Machine-learning estimates, not calculations

ML-predicted r2SCAN+rVV10 predicts that an orthorhombic Sr2Ta2O7(010)/cubic BaZrO3(100) stack has an interface separation energy of 1.19 J/m^2.
ML-predicted r2SCAN+rVV10 predicts that C2/m Ni3Sn4(100) on P42/mcm AgTaF6(001) (remark: this method failed a lab check: work of separation) has an interface separation energy of 1.25 J/m^2.